Machine-learning estimates for known or invented materials (not first-principles results):

When amorphous Sb95Y5 oxide is calculated with an ML model of a learned potential, the density is 4.42 g/cm³. When non-crystalline Ta₁₀Ge₆As₂₇Se₅₇ is calculated with an ML model of a learned potential, the density is 4.54 g/cm³. When non-crystalline Si₉S₉₁ is calculated with an ML model of a learned potential, the density is 1.89 g/cm³. When non-crystalline Ga₁₀Ge₃₄Sb₁₉Te₃₇ is calculated with an ML model of a learned potential, the density is 5.45 g/cm³. We ran an ML model of a learned potential on amorphous Ge26Si11As23Te32Se8 and found that its density is 4.77 g/cm³. When amorphous Ge31Al6Se63 is calculated with an ML model of a learned potential, the density is 4.13 g/cm³. When non-crystalline La₀.₅₄Y₀.₄₆O₀.₇₅N₀.₅ is calculated with an ML model of a learned potential, the density is 5.27 g/cm³. When amorphous La50Si41Ti9 oxynitride with 36% N is calculated with an ML model of a learned potential, the density is 4.93 g/cm³. When non-crystalline As₃₉Te₄₅S₁₆ is calculated with an ML model of a learned potential, the density is 4.89 g/cm³. We ran an ML model of a learned potential on amorphous As15Se85 and found that its density is 4.13 g/cm³. We ran an ML model of a learned potential on non-crystalline 60Y₂O₃·40SiO₂ and found that its density is 4.58 g/cm³. We ran an ML model of a learned potential on amorphous Si73Al27 oxynitride with 26% N and found that its density is 2.60 g/cm³. We ran an ML model of a learned potential on amorphous Si29As6Se55Ga10 and found that its density is 3.49 g/cm³. When amorphous As70Ti27Y3 oxide is calculated with an ML model of a learned potential, the density is 3.75 g/cm³. We ran an ML model of a learned potential on non-crystalline Ge₁₀As₁₈Te₂₇Se₄₅ and found that its density is 4.60 g/cm³. We ran an ML model of a learned potential on amorphous As30Ge6Se58S6 and found that its density is 4.05 g/cm³. When amorphous As13S50Te37 is calculated with an ML model of a learned potential, the density is 4.09 g/cm³. We ran an ML model of a learned potential on non-crystalline Ge₃₁Si₁₁Te₂₃Se₃S₃₂ and found that its density is 3.74 g/cm³. We ran an ML model of a learned potential on non-crystalline Ga₂₀Ge₉Se₃₀S₄₁ and found that its density is 3.48 g/cm³. We ran an ML model of a learned potential on amorphous Sb81La19 oxide and found that its density is 4.81 g/cm³. We ran an ML model of a learned potential on non-crystalline Ga₁₀Ge₄₀Te₄₀S₁₀ and found that its density is 5.05 g/cm³. We ran an ML model of a learned potential on non-crystalline 54MgO·46SiO₂ and found that its density is 2.66 g/cm³. When non-crystalline 32.5Al₂O₃·41.1MgO·26.5TeO₂ is calculated with an ML model of a learned potential, the density is 3.49 g/cm³. When non-crystalline La₀.₄₈Si₀.₄₅Ta₀.₀₇O₁.₅₃₉N₀.₁₇₁ is calculated with an ML model of a learned potential, the density is 5.00 g/cm³.